Estimated by a model fitted to DFT

Compound & Space group & System & Theory & Result \\
\hline
aluminum nitride & - & vacancy–Sn defect pair (Va$_\text{N}$–Sn$_\text{Al}$) & ML-estimated HSE06 & binding energy (positive if they attract) (Sn_Al(-1) + v_N(0) → Sn_Al–v_N(-1)) 2.95 eV \\
2H-tungsten diselenide & P6$_3$/mmc & H–Cr defect pair (H$_\text{i}$–Cr$_\text{i}$) & ML-predicted HSE06 & binding energy (positive if they attract) (Cr_i(+1) + H_i(+1) → Cr_i–H_i(+2)) -0.06 eV \\
beta-Ga2O3 & C2/m & N on O's site next to interstitial O & surrogate HSE06 & binding energy (positive if they attract) (N_O(+3) + O_i(+1) → N_O–O_i(+4)) 1.32 eV \\
h-BN & P63/mmc & vacancy of N next to interstitial Ni & estimated HSE06 & binding energy (positive if they attract) (between neutral defects) 2.89 eV \\
diamond cubic Si & Fd-3m & As on Si's site next to La on Si's site & ML-estimated HSE06 & binding energy (positive if they attract) (Fermi level at mid-gap) 0.91 eV \\
hexagonal lanthana & P-3m1 & Y–Fe defect pair (Y$_\text{La}$–Fe$_\text{La}$) & estimated HSE06 & binding energy (positive if they attract) (Fermi level at the conduction band's bottom) -0.02 eV \\
bromellite (beryllium oxide) & - & S–As defect pair (S$_\text{O}$–As$_\text{O}$) & ML-estimated HSE06 & binding energy (positive if they attract) (As_O(+2) + S_O(+1) → As_O–S_O(+3)) 1.11 eV \\
4H-silicon carbide & P6$_3$mc & Li–S defect pair (Li$_\text{i}$–S$_\text{C}$) & ML-predicted HSE06 & binding energy (positive if they attract) (S_C(+2) + Li_i(+1) → S_C–Li_i(+3)) -0.82 eV \\
zinc-blende GaAs & F-43m & In on Ga's site next to Ti on Ga's site & ML-estimated HSE06 & binding energy (positive if they attract) (between neutral defects) 0.02 eV \\
magnesium oxide & - & Sn–Ag defect pair (Sn$_\text{Mg}$–Ag$_\text{Mg}$) & ML-HSE06 & binding energy (positive if they attract) (Ag_Mg(-1) + Sn_Mg(+2) → Ag_Mg–Sn_Mg(+1)) 0.98 eV \\
zinc telluride & - & Hf–Fe defect pair (Hf$_\text{Zn}$–Fe$_\text{Zn}$) & ML-estimated HSE06 & binding energy (positive if they attract) (Fe_Zn(0) + Hf_Zn(0) → Fe_Zn–Hf_Zn(0)) 0.23 eV \\
wurtzite GaN & P63mc & F on N's site next to interstitial C & ML-estimated HSE06 & binding energy (positive if they attract) (Fermi level at the conduction band's bottom) 2.23 eV \\
low quartz (silica) & - & Nb–Li defect pair (Nb$_\text{Si}$–Li$_\text{Si}$) & ML-HSE06 & binding energy (positive if they attract) (between neutral defects) 5.13 eV \\
bixbyite scandia & - & Hf–C defect pair (Hf$_\text{Sc}$–C$_\text{O}$) & surrogate HSE06 & binding energy (positive if they attract) (C_O(0) + Hf_Sc(+1) → C_O–Hf_Sc(+1)) 0.34 eV \\
carbon & Fd-3m & Cl–Mo defect pair (Cl$_\text{i}$–Mo$_\text{C}$) & estimated HSE06 & binding energy (positive if they attract) (Mo_C(0) + Cl_i(0) → Mo_C–Cl_i(0)) 2.29 eV \\
bixbyite In2O3 & Ia-3 & Al on In's site next to interstitial N & ML-estimated HSE06 & binding energy (positive if they attract) (Fermi level at mid-gap) 0.77 eV \\
ordered Hf$_{0.5}$Zr$_{0.5}$O$_2$ & Pc & Sr–Ba defect pair (Sr$_\text{Hf}$–Ba$_\text{Zr}$), ordered alloy & ML-predicted HSE06 & binding energy (positive if they attract) (between neutral defects) 1.03 eV \\
zinc oxide & - & C–Sr defect pair (C$_\text{i}$–Sr$_\text{Zn}$) & ML-HSE06 & binding energy (positive if they attract) (Sr_Zn(0) + C_i(+1) → Sr_Zn–C_i(+1)) 0.19 eV \\
rhombohedral LaAlO3 & R-3c & Fe on La's site next to Nb on La's site & ML-predicted HSE06 & binding energy (positive if they attract) (Fermi level at mid-gap) 0.67 eV \\
monoclinic hafnia & - & Li–H defect pair (Li$_\text{i}$–H$_\text{i}$) & ML-predicted HSE06 & binding energy (positive if they attract) (between neutral defects) 3.36 eV \\
zinc-blende Si$_{0.5}$Ge$_{0.5}$ & - & Be–N defect pair (Be$_\text{i}$–N$_\text{Ge}$), ordered alloy & ML-estimated HSE06 & binding energy (positive if they attract) (between neutral defects) 1.46 eV \\
monoclinic ZrO2 & P21/c & Al on Zr's site next to In on Zr's site & ML-HSE06 & binding energy (positive if they attract) (Al_Zr(+1) + In_Zr(0) → Al_Zr–In_Zr(+1)) 1.46 eV \\
germanium & - & vacancy–Cd defect pair (Va$_\text{Ge}$–Cd$_\text{Ge}$) & estimated HSE06 & binding energy (positive if they attract) (between neutral defects) 1.98 eV \\
gallium phosphide & - & Cr–C defect pair (Cr$_\text{i}$–C$_\text{P}$) & ML-predicted HSE06 & binding energy (positive if they attract) (C_P(-1) + Cr_i(0) → C_P–Cr_i(-1)) 0.26 eV \\